Estimated by a model fitted to DFT

3C-SiC, diffusion of C-site Bi via C vacancies, +2 charge state by estimated hybrid DFT (HSE06) => migration barrier 7 eV
C [Fd-3m], O migration by the interstitial mechanism, diamond-cubic, charge -2 by ML-estimated DFT (r2SCAN) => migration barrier 2.82 eV
θ-Al2O3, diffusion of O-site Te via O vacancies, +2 charge state by ML-DFT (r2SCAN) => migration barrier 2.88 eV
rutile SnO2, Sb hopping between interstitial positions, +1 charge state by ML-estimated hybrid DFT (HSE06) => migration barrier 0.9 eV
GaP [F-43m], Sn migration by the interstitial mechanism, zinc-blende, charge +4 by ML-predicted DFT (r2SCAN) => migration barrier 2.18 eV